Neural-network predictions for possibly hypothetical materials:

ML-r2SCAN run on AlRhSe3 (R3m) finished: energy of formation = -0.8 eV per atom
ML-r2SCAN run on amorphous Fe0.65Ni0.18Al0.17 alloy (remark: a learned potential made the glass) finished: formation energy = 0.0 eV/atom
ML-r²SCAN+rVV10 run on amorphous Ti33P30Pb25Bi12 oxide (remark: a learned potential made the glass) finished: density = 5.4 g/cm³
ML-r2SCAN run on magnesium silicon nitride (MgSiN2) (Pna21), T = 300 K finished: isotopically pure lattice thermal conductivity = 61 W/(m K)